Surrogate-model predictions

At the ML-predicted r²SCAN+rVV10 level, Ni (100) (Fm3̄m) on a Hf₃Ge (100) (P4₂/n) substrate shows a work of separation of 4.27 J/m2.
According to ML-predicted r²SCAN+rVV10, F-43m GaAs(110) on Fm-3m NiO(100) has a work of separation of 0.7 J/m2.
At the ML-predicted r²SCAN+rVV10 level, YbIn (110) (Pm3̄m) on a Si₂N₂O (110) (Cmc2₁) substrate (remark: this method failed a lab check: work of separation) shows a work of separation of 2.26 J/m2.
At the ML-predicted r²SCAN+rVV10 level, Pt₂B (0001) (P6₃/mmc) on a GdAlO₃ (110) (Pnma) substrate (remark: this method failed a lab check: work of separation) shows a work of separation of 1.48 J/m2.
According to ML-predicted r²SCAN+rVV10, Pb₂OClF (001) (Cmme) on a GeO₂ (101) (P4₂/mnm) substrate has a work of separation of 0.96 J/m2.
At the ML-predicted r²SCAN+rVV10 level, PrH₂ (111) (Fm3̄m) on a Fe (111) (Im3̄m) substrate shows a work of separation of 3.11 J/m2.
According to ML-predicted r²SCAN+rVV10, Fm-3m DyH2(111) on P42/m PdS(101) (remark: this method failed a lab check: work of separation) has a work of separation of 2.11 J/m2.
At the ML-predicted r²SCAN+rVV10 level, Ag (111) (Fm3̄m) on a NiGe (001) (Pnma) substrate shows a work of separation of 1.92 J/m2.
According to ML-predicted r²SCAN+rVV10, Fm-3m Al(100) on I4/mmm SrGa4(101) has a work of separation of 1.71 J/m2.
At the ML-predicted r²SCAN+rVV10 level, LaYO₃ (100) (Pnma) on a Mg₂GeO₄ (110) (Fd3̄m) substrate shows a work of separation of 2.77 J/m2.
According to ML-predicted r²SCAN+rVV10, P4/nmm HfSiS(001) on Fm-3m K2PdCl6(100) (remark: this method failed a lab check: work of separation) has a work of separation of 0.22 J/m2.
At the ML-predicted r²SCAN+rVV10 level, TiS₃ (001) (P2₁/m) on a PbTe (100) (Fm3̄m) substrate shows a work of separation of 0.33 J/m2.